# ML estimates for possibly hypothetical materials

At the ML-r2SCAN meta-GGA level, the scandium carbodiimide (123̄2) surface in R3̄c shows an occupied surface-state level above the bulk VBM of 0.69 eV.

According to ML-r2SCAN meta-GGA, the Ac₂Zr₂O₇ (111) surface in Fd3̄m has an occupied surface-state level above the bulk VBM of 0.402 eV.

According to ML-r2SCAN meta-GGA, the SrZr₄N₆ (001) surface in P2/m has an occupied surface-state level above the bulk VBM of 0.147 eV.

At the ML-r2SCAN meta-GGA level, the AuGaS₂ (102) surface in I4̄2d shows an occupied surface-state level above the bulk VBM of 0.203 eV.

According to ML-r2SCAN meta-GGA, the (114) surface of CaAuO in I4/mmm has an occupied surface-state level above the bulk VBM of 0.276 eV.

According to ML-r2SCAN meta-GGA, the (100) surface of BaUO4 in I41/amd has an occupied surface-state level above the bulk VBM of 0.284 eV.

At the ML-r2SCAN meta-GGA level, the CaV₄O₁₁ (101̄0) surface in P6₃22 shows an occupied surface-state level above the bulk VBM of 0.494 eV.

At the ML-r²SCAN+U level, the Ag₂MnF₈ (0001) surface in P3̄m1 shows an occupied surface-state level above the bulk VBM of 0.244 eV.

According to ML-r2SCAN meta-GGA, the (11-20) surface of FeScO3 in R3c has an occupied surface-state level above the bulk VBM of 0.451 eV.

According to ML-r2SCAN meta-GGA, the NiGeO₃ (11̄0) surface in P1̄ has an occupied surface-state level above the bulk VBM of 0.313 eV.

At the ML-r²SCAN+rVV10 level, the Ba₂HgBr₆ (110) surface in Fm3̄m shows an occupied surface-state level above the bulk VBM of 0.174 eV.

According to ML-r²SCAN+rVV10, the olivine-type Ca₂SiSe₄ (100) surface has an occupied surface-state level above the bulk VBM of 0.74 eV.